Machine-learning estimates, not calculations

Task: estimate the estimated r²SCAN+rVV10 result for R3̄m PtCoO₂(0001) on a R3̄m CdCl₂(0001) substrate (remark: this method failed a lab check: work of separation).
Answer: work of separation per unit area 1.38 J/m²

Q: What does estimated r²SCAN+rVV10 give for I-4 Cu2ZnGeTe4(001) on F-43m GaSb(100)?
A: The work of separation per unit area is 1.46 J/m².

Task: estimate the estimated r²SCAN+rVV10 result for P4/mmm BaNb₄O₆(001) on a P3̄m1 TiSe₂(0001) substrate.
Answer: work of separation per unit area 1.03 J/m²

Task: estimate the estimated r²SCAN+rVV10 result for Sc(0001) on a TiB(101) substrate (remark: this method has passed no lab check, and failed one on pairs that react).
Answer: interface separation energy 3.9 J/m²